Estimates for ideal, clean interfaces

Within ML-estimated r2SCAN+rVV10, a TaN(11-20) (P-6m2)/cubic ScSb(100) stack is found to have a work per unit area to separate the interface into two free surfaces of 2.23 J/m².

a tetragonal HfH2(112)/orthorhombic Nb5B6(010) stack was studied in ML-estimated r2SCAN+rVV10, where its work per unit area to separate the interface into two free surfaces equals 4.1 J/m².

Fm-3m GdSb(100) on P42/mnm GeO2(100) was studied in ML-estimated r2SCAN+rVV10 (remark: this method failed a lab check: work of separation), where its work per unit area to separate the interface into two free surfaces equals 1.26 J/m².

Within ML-estimated r2SCAN+rVV10, P-3m1 Co2AlSi2(0001) on R-3m RbHoO2(10-14) (remark: this method failed a lab check: work of separation) is found to have a work per unit area to separate the interface into two free surfaces of 1.06 J/m².

Within ML-estimated r2SCAN+rVV10, P-3m1 SrZn2As2(10-11) on Fm-3m CaSe(100) is found to have a work per unit area to separate the interface into two free surfaces of 0.78 J/m².

a cubic YNiSb(110)/tetragonal BaHBr(001) stack was studied in ML-estimated r2SCAN+rVV10, where its work per unit area to separate the interface into two free surfaces equals 0.44 J/m².

Pmmn RuB2(001) on R-3c Al2O3(0001) was studied in ML-estimated r2SCAN+rVV10 (remark: this method failed a lab check: work of separation), where its work per unit area to separate the interface into two free surfaces equals 1.94 J/m².

a tetragonal TaMoN(001)/cubic BP(110) stack was studied in ML-estimated r2SCAN+rVV10 (remark: this method failed a lab check: work of separation), where its work per unit area to separate the interface into two free surfaces equals 1.48 J/m².